Surrogate-model predictions

estimated r2SCAN predicts that Zr on interstitial sites carrying total charge +2 in La2O3 in P-3m1 (hexagonal) has a diffusion barrier of 1.47 eV. ML-r2SCAN gives the 0 state of Si_As bound to a nearest-neighbour As vacancy in GaAs in F-43m (zinc-blende) a hopping barrier for long-range diffusion of 2.56 eV. ML-r2SCAN gives Mo on interstitial sites, q = +1 in hafnon, HfSiO4 a long-range migration barrier of 0.9 eV. ML-r2SCAN predicts that mobile interstitial I with charge +1 in ZrSiO4 (zircon-type) has a hopping barrier for long-range diffusion of 0.31 eV.